# Learned estimates of DFT results for possibly hypothetical materials (not simulated directly)

ML-r²SCAN run on CdNa₂Ge₂S₆ (Cc) finished: hole density-of-states effective mass = 2.53 mₑ
ML-r2SCAN+rVV10 run on Ac2NCl3 (P21) finished: hole density-of-states effective mass = 6.5 mₑ
ML-r2SCAN+rVV10 run on Zr₂Li₄Sr₂Sb₂Se₁₁ (P1̄) finished: hole density-of-states effective mass = 1.30 mₑ
ML-r²SCAN run on Mo₃Tb₃Ba₃P₂Br₃O₁₈ (Pc) finished: hole density-of-states effective mass = 7.9 mₑ